Machine-learning estimates for materials that may not exist (not first-principles results).

The (011) surface of RuPb (Pnma) was studied in ML-RPBE, where its Ead of O using RPBE equals 0.70 eV.

a SrLa2O4(130) slab (Cmcm) was studied in ML-RPBE, where its Ead of C using RPBE equals 4.54 eV.

Within ML-RPBE, a La3Cu9Ga2(123) slab (Immm) is found to have an E_ads of CH3 (RPBE) of 0.56 eV.

The (001) surface of Mn2SeO6 (Pmma) was studied in ML-RPBE, where its Ead of H using RPBE equals -0.86 eV.